{"formula": "amorphous SiO2/HfO2 with a mixed-oxide dipole layer (75% Ce, 25% Gd)", "xc": "ML-DFT (r2SCAN)", "remark": "a learned potential made the glass; this method failed a lab check; the HfO2 is largely crystalline", "threshold shift [V]": -0.478}
{"formula": "amorphous SiO2/HfO2 with a mixed-oxide dipole layer (75% Ge, 25% Zr)", "xc": "ML-DFT (r2SCAN)", "remark": "a learned potential made the glass; this method failed a lab check; the HfO2 is largely crystalline", "threshold shift [V]": -0.076}